{"compound": "Y3Ni6Si5", "space_group": "Immm", "method": "ML-r2SCAN", "predicted bandgap energy [eV]": 0.00}